Estimates, from a fitted model

Columns: ML-estimated energy of formation [eV/atom]; ML-estimated linear thermal expansion coefficient [10⁻⁶ K⁻¹]
TaNi3Al9 -0.44 11.8
Cr1.86Ga0.14O3 -2.35 7.2
TmSbO4 -2.72 6.9
Rb2NaCeCl6 -2.44 26.5
Ca5Al9 -0.34 17.1
monoclinic AlO3 (space group C2/m) -2.10 11.2
cubic SbO (space group Pm-3m) -1.10 15.7
monoclinic Na2Mo3O10 (space group C2/c) -2.05 23.9